Estimated by a model fitted to DFT

A complex of Ta substituting for Hf and an extra, interstitial Na atom in monoclinic HfO2 was studied in surrogate HSE06 (remark: shallow levels aren't counted), where its location of ε(0/-1) above the valence band edge equals 5.62 eV.